{"formula": "ordered Ba1.2Sr1.8BRh", "sg": "Immm", "xc": "ML-r2SCAN", "formation energy from the elements [eV per atom]": -0.2}
{"formula": "PbTiO4", "sg": "I41/a", "xc": "ML-r2SCAN+rVV10", "formation energy from the elements [eV per atom]": -2.2}
{"formula": "Ca7AgZn8O16", "sg": "Pmn21", "xc": "ML-r2SCAN", "formation energy from the elements [eV per atom]": -2.2}
{"formula": "SrScAs", "sg": "I4/mmm", "xc": "ML-r2SCAN+rVV10", "formation energy from the elements [eV per atom]": -1.1}
{"formula": "Co3OB", "sg": "I4/mcm", "xc": "ML-r2SCAN", "formation energy from the elements [eV per atom]": -0.4}
{"formula": "Sc15Hf7Al13C28", "sg": "R3", "xc": "ML-r2SCAN", "formation energy from the elements [eV per atom]": -0.6}
{"formula": "HgBe2S3", "sg": "Cmc21", "xc": "ML-r2SCAN", "formation energy from the elements [eV per atom]": -0.9}
{"formula": "Mo2MnNiRu4", "sg": "C2/m", "xc": "ML-r2SCAN", "formation energy from the elements [eV per atom]": 0.0}
{"formula": "Be2Al2O5", "sg": "C2221", "xc": "ML-r2SCAN", "formation energy from the elements [eV per atom]": -3.1}
{"formula": "K2SeO2(OH)2·5H2O", "sg": "P21", "xc": "ML-r2SCAN+rVV10", "formation energy from the elements [eV per atom]": -1.2}
{"formula": "Cr6Ni2AgN", "sg": "P21/m", "xc": "ML-r2SCAN", "formation energy from the elements [eV per atom]": -0.1}
{"formula": "Bi3O2S2I", "sg": "P4mm", "xc": "ML-r2SCANh", "formation energy from the elements [eV per atom]": -0.9}